Estimates, from a fitted model

Columns: ML-estimated Debye temperature Θ_D [K]; ML-estimated volume per atom [Å³]; ML-estimated indentation hardness [GPa]; ML-estimated total thermal conductivity [W/(cm K)]; ML-estimated bulk modulus B [GPa]
CaGeN2 = 510, 13.22, 10, 0.134, 126
Zr0.85Hf0.15 = 260, 23.1, 1.7, 0.184, 94
NiSiS = 520, 14.12, 9, 0.085, 129
orthorhombic erbium manganese germanide Er3MnGe2 (Pnma) = 290, 21.8, 5.2, 0.0201, 86
intermetallic Sc2Ru = 310, 19.41, 3.2, 0.268, 104
WSe4P3 = 190, 23.8, 2.2, 0.0367, 23.5
intermetallic Sm4MgCo = 190, 27.7, 2.1, 0.0084, 46.2
orthorhombic barium sodium arsenide BaNaAs (Pnma) = 230, 30.0, 2.4, 0.0125, 33.4